Estimates for ideal, clean interfaces

At the ML-estimated r2SCAN+rVV10 level, orthorhombic LaRh(111) on top of TiSi₂(010) [Cmcm] shows a W_sep of 2.98 J/m2.

According to ML-estimated r2SCAN+rVV10, trigonal Sc₂C(011̄1) on top of cubic ScPtSb(100) (remark: this method failed a lab check: work of separation) has a W_sep of 2.02 J/m2.

At the ML-estimated r2SCAN+rVV10 level, the Ti-terminated Ti₃AlC₂(0001)–Pd(001) interface (remark: this method has passed no lab check, and failed one on pairs that react) shows a W_sep of 5.76 J/m2.

According to ML-estimated r2SCAN+rVV10, A15 Nb₃Te(111) on top of tetragonal HfO₂(101) (remark: this method failed a lab check: work of separation) has a W_sep of 1.98 J/m2.